* (111) tetragonal Ni₅Ga surface (P4/mmm, tetragonal): ML-RPBE adsorption energy of atomic nitrogen at the GGA-RPBE level -0.11 eV
* (110) tetragonal ZnGeWO₆ surface (P4₂nm, tetragonal): an ML model of the study of adsorption in HSE06+D4 (starting from r2SCAN's structures) OH adsorption energy (HSE06+D4) 1.44 eV
* (001) tetragonal MgZrN₂ surface (P4/mmm, tetragonal): ML-BEEF-vdW, on RPBE's structures adsorption energy ΔE_H calculated with the BEEF-vdW functional 0.12 eV
* (110) monoclinic Pt₅AsSe₃ surface (Pc, monoclinic): ML-r2SCAN meta-GGA r2SCAN-calculated nitrogen adsorption energy ΔE_N 1.41 eV